| crystal | space group | system | method | result |
|---|---|---|---|---|
| V(110) on ZnGa2O4(001) | - | - | ML-r2SCAN+rVV10 | interfacial separation 1.23 Å |
| Cs2Mg2SiTe10Au2 | P21, monoclinic | - | ML-r2SCAN+rVV10 | vibrational free energy F_vib at T = 298 K -66 meV/atom |
| RbK2PSe4 | P-421c | - | ML-r2SCAN+SOC | valence-band spin-splitting coefficient α 0.0925 eV Å |
| ScSr2O3Br | P4/nmm, tetragonal | - | ML-r2SCAN+SOC | spin-splitting coefficient α for conduction electrons 0.0000 eV Å |
| Bi2CoSc6 | P-6, hexagonal | - | ML-r2SCAN | visible light transmission (VLT) through a 10 nm film 32.1 % |
| Tl6SeO6 | R-3, rhombohedral | - | ML-r2SCAN | vibrational free energy F_vib at T = 600 K -182 meV/atom |
| InZnMg2Sr | I4mm, tetragonal | - | ML-r2SCAN | reflectivity for light of wavelength 633 nm 69.1 % |
| NiRe3Cu3PuLa8O24 | Pmn21, orthorhombic | absolute temperature 300 K | ML-r2SCAN | median mean free path (MFP) of heat-conducting phonons 29.4 nm |
| FeY6Ge2S14 | P-4m2, tetragonal | - | ML-r2SCAN | maximum phonon frequency 430 cm-1 |
| Pd3Ca2Te2 | C2/m, monoclinic | - | ML-r2SCAN | stiffness matrix element C13 47 GPa |
| SiO2(001) [P41212]/CdP2(100) [Pna21] junction | - | - | ML-r2SCAN+rVV10 with HSE06 band edges | CBO (SiO2 relative to CdP2) 2.03 eV |
| Bi4ZnO9 | P2/c | - | ML-r2SCAN+SOC | r²SCAN bandgap including SOC 1.48 eV |